Estimates for ideal, clean interfaces

Q: What does surrogate r2SCAN+rVV10 give for P42/mnm MgSb2O6(001) on I41/a ZrGeO4(001)?
A: The ideal work of separation is 2.99 J/m².

Q: What does surrogate r2SCAN+rVV10 give for Pnma GaO2H(100) on Fm-3m CsF(100)?
A: The ideal work of separation is 0.29 J/m².

Q: What does surrogate r2SCAN+rVV10 give for Ce(001) in contact with MgO(110) (remark: this method failed a lab check: a work of adhesion's change between two substrates)?
A: The ideal work of separation is 2.16 J/m².

Q: What does surrogate r2SCAN+rVV10 give for Fd-3m HfMo2(100) grown on P6_3/mcm Ti5Si3(0001)?
A: The ideal work of separation is 4.54 J/m².

Q: What does surrogate r2SCAN+rVV10 give for Pm-3m TbHg(100) grown on P4/mmm NbRu(110)?
A: The ideal work of separation is 3.46 J/m².

Task: estimate the surrogate r2SCAN+rVV10 result for C2 Ni5Ge3(100) grown on P-6m2 NbN(10-10).
Answer: ideal work of separation 2.45 J/m²

Task: estimate the surrogate r2SCAN+rVV10 result for P6_3/mmc Ti2AlN(0001) grown on R-3m KErTe2(10-14) (remark: this method failed a lab check: work of separation).
Answer: ideal work of separation 1.67 J/m²

Q: What does surrogate r2SCAN+rVV10 give for R-3m PtCoO2(0001) grown on P-3m1 NiTe2(0001)?
A: The ideal work of separation is 3.42 J/m².

Task: estimate the surrogate r2SCAN+rVV10 result for Im-3m W(100) grown on Fd-3m Pd13Te3(100).
Answer: ideal work of separation 5.42 J/m²

Task: estimate the surrogate r2SCAN+rVV10 result for Cmcm ZrSi2(001) on Pm-3m YZn(110).
Answer: ideal work of separation 2.79 J/m²

Q: What does surrogate r2SCAN+rVV10 give for P4/mcc TaTe4(110) grown on Pm-3m ZrRh3(110)?
A: The ideal work of separation is 2.14 J/m².

Task: estimate the surrogate r2SCAN+rVV10 result for Ba(110) in contact with HfSiO4(100) (remark: this method failed a lab check: a work of adhesion's change between two substrates).
Answer: ideal work of separation 0.89 J/m²

Task: estimate the surrogate r2SCAN+rVV10 result for I-42d CuInS2(110) grown on Pnma La2TiO5(001).
Answer: ideal work of separation 1.3 J/m²

Task: estimate the surrogate r2SCAN+rVV10 result for P-3m1 Ti2O(0001) grown on Pm-3m Pd3Sn(111).
Answer: ideal work of separation 4.69 J/m²

Q: What does surrogate r2SCAN+rVV10 give for Fd-3m Ca2Nb2O7(110) grown on F-43m GaSb(110)?
A: The ideal work of separation is 0.41 J/m².

Q: What does surrogate r2SCAN+rVV10 give for Cmcm Hf3AlN(001) grown on Pnma K2SO4(100) (remark: this method failed a lab check: work of separation)?
A: The ideal work of separation is 0.77 J/m².